Properties predicted by machine learning for possibly hypothetical materials.

| Crystal | Symmetry | System | Method | Remark | (+1/0) donor level above the valence band [eV] |
|---|---|---|---|---|---|
| SrYMnS4 | P-1 | S vacancy | ML-r2SCAN+rVV10 with HSE06 band edges | further charges may be stable | 1.14 |
| orthorhombic LaRhS<sub>3</sub> | Pnma, orthorhombic | sulfur self-interstitial | ML-r2SCAN with HSE06 band edges | further charges may be stable | 0.45 |